Compound & Space group & Functional & Interband ε2 (3 eV) \\
\hline
Ca1 Fe2 La1 N2 & P-4m2 & ML-r²SCAN & 8.5 \\
CsIrSi4 & C2/m & ML-r²SCAN & 12.6 \\
Ba2Cu5Se5 & Pmmm & ML-r²SCAN & 5.52 \\
Ag1 Sc1 Sr1 Zn1 & F-43m & ML-r²SCAN & 7.55 \\
Si20 Sr4 Zn3 & Pm-3n & ML-r²SCAN & 19.5 \\
Al1 As2 Mg4 Si1 & P-6m2 & ML-r²SCAN & 16.0 \\
Y6Rh2Sn & C2/m & ML-r²SCAN & 12.1 \\
As1 Au5 Ni6 & Immm & ML-r²SCAN & 10.7 \\
Na1 Pd1 Rb1 Sb4 Ti1 & P4mm & ML-r²SCAN & 10.5 \\
Au13 Be12 Cu3 Ni9 & C2/c & ML-r²SCAN & 10.7 \\
Ba1 Mo6 Se6 & P3 & ML-r²SCAN & 14.1 \\
Ca3 O1 Rh1 & Pnma & ML-r²SCAN & 7.19 \\
Co5 Zr8 & I-4 & ML-r²SCAN & 18.7 \\
Ca2 Ga4 Hg1 & Immm & ML-r²SCAN & 16.5 \\
Mg6 Pt3 Se2 Sn1 & C2/m & ML-r²SCAN+rVV10 & 9.2 \\
Ir4 Sc3 Ti1 Y2 & P3 & ML-r²SCAN & 16.2 \\
Au2 Ba8 Pd3 Ru2 Sc1 & Fm-3m & ML-r²SCAN & 9.3 \\
Au1 Ca1 N1 Sr2 & P4/mmm & ML-r²SCAN+rVV10 & 5.69 \\
Y2Mo2C3 & C2/m & ML-r²SCAN & 11.4 \\
Cr1 Ge1 Y1 & Cmcm & ML-r²SCAN & 13.0 \\
Pd1 Pt1 Sb2 Y1 & Cmmm & ML-r²SCAN & 12.1 \\
Co2 Cu4 Nb3 Si2 & Immm & ML-r²SCAN & 16.6 \\
Al3 Dy2 Mn1 Pd2 Ti1 & Pnma & ML-r²SCAN & 12.2 \\
Ga2 Nb1 Pt9 & P4/mmm & ML-r²SCAN & 24.0 \\